non-crystalline Al0.49Ta0.26Si0.25O1.885 | ML-HSE (remark: a learned potential made the glass) | estimated Eg (with band tails): 4.99 eV
CoBaN3 in Cmcm, orthorhombic, (001)-oriented surface | ML-r²SCAN | γ_surf: 0.64 J/m²
crystalline Mo3Mg gate electrode on a-HfO2, with 2 interfacial O atoms per nm² | ML-r²SCAN (remark: a learned potential made the glass; this method failed a lab check) | EWF: 3.91 eV
InAs1−xPx (x = 0.6875)/ZnSe heterojunction (substrate: Zn0.75Mg0.25S(001)) | ML-HSE06+SOC (remark: this method failed a lab check) | Ev(InAs0.3125P0.6875) - Ev(ZnSe): 0.88 eV
I-4 ZnGa2Te4 (100)/R-3m KLuS2 (10-11) heterojunction | ML-r²SCAN+rVV10 with HSE06 band edges | Ev(ZnGa2Te4) - Ev(KLuS2): 0.47 eV
Mo(110) on Si3N4(10−10) (α-silicon nitride structure) | ML-r²SCAN+rVV10 (remark: this method failed a lab check) | W_sep: 3.30 J/m²
BiIr2Sr2As in P-6m2, hexagonal | ML-r²SCAN+rVV10 | estimated VBM–CBM gap: 0.00 eV
CuK2AsBr6 in Fm-3m, cubic | ML-r²SCAN+rVV10 | E_form: -1.03 eV/atom
GaCu2Ba in P6_3/mmc, hexagonal, (10-12)-oriented surface | ML-r²SCAN | work function: 2.91 eV
Ag2CsP6O18 in C2/m, monoclinic, neutral missing P atom, μ_P at the P-rich limit | ML-r²SCAN | E_f: 9.98 eV
GeTe2 in I-42d, tetragonal, temperature: 300 K | ML-r²SCAN | kL (no isotope scattering): 1.29 W/m·K
Zn12Mg3GeSe16 in I-43m, cubic, (321)-oriented surface | ML-r²SCAN+rVV10 | γ_surf: 0.61 J/m²
ZrNi in R-3m, (0001) surface | ML-r²SCAN | r²SCAN adsorption energy of H: -0.98 eV
ZnO (000-1) covered by Ta | ML-r²SCAN with HSE06 band edges (remark: this method failed a lab check) | n-type Schottky barrier height: 0.03 eV
IrZrAs in P-3m1, trigonal, (0001)-oriented surface | ML-r²SCAN | γ_surf: 1.21 J/m²
Cu2ZnSiS4 in I-42m, O on S's site | ML-DD-RSH-CAM (remark: further charges may be stable) | E(-/0) - E_VBM: 2.79 eV
In0.375Ga0.625As0.875Sb0.125/GaAs1−xSbx (x = 0.5) heterojunction (substrate: InP(001)) | ML-HSE06+SOC (remark: this method failed a lab check) | Ev(In0.375Ga0.625As0.875Sb0.125) - Ev(GaAs0.5Sb0.5): -0.21 eV
PdCl2 in bilayer form | ML-r²SCAN+rVV10 (remark: this method failed a lab check) | work of separation W_sep: 0.258 J/m²
La2Ga3Ge4Rh6 in R-3m, rhombohedral | ML-r²SCAN | K0: 132 GPa
Sc6C2PS3 in C2/m | ML-HSE | estimated VBM–CBM gap: 0.00 eV
AlAuLa in Imm2, orthorhombic | ML-r²SCAN | Drude plasma energy ħΩ_p: 2.81 eV
K (110) on top of IrO2 (101) | ML-r²SCAN+rVV10 (remark: this method failed a lab check) | W_sep: 1.80 J/m²
Re2O7 in Pbca, orthorhombic | ML-r²SCAN+rVV10 | effective mass of electrons: 4.3 m0
monolayer WSSe (Se side down) on Ru(10-11) | ML-r²SCAN+rVV10 | ideal work of separation (unrelaxed): 1.33 J/m²